compound  symmetry  functional  result
TmHfN2  R-3m  ML-r²SCAN  reflectance at the dip minimum 3.0 %
Sr₄CoSnP  Cmcm, No. 63  ML-r²SCAN  wavelength at the reflectance minimum 480 nm
Na₅Zr₂F₁₃  C2/m, No. 12  ML-r²SCAN  average phonon frequency ⟨ω⟩ 258 cm-1
Sr₂PtCuGa₄  Amm2, No. 38  ML-r²SCAN  CIELAB lightness L* 76.5
MgCr₂O₇  P3̄1m, No. 162  ML-r²SCAN  averaged LO-phonon energy ELO 64.4 meV
Ta₁₁Ti₂Cr₈W  P3m1, No. 156  ML-r²SCAN  ε1 at 633 nm 6.4
Hf₆WSb₂  P6̄2m, No. 189  ML-r²SCAN  (ρλ)_max (worst transport axis) 41.7 ×10⁻¹⁶ Ω m²
O₂C₃  Pnnm, No. 58  ML-r²SCAN  electron polaron binding energy Ep 115 meV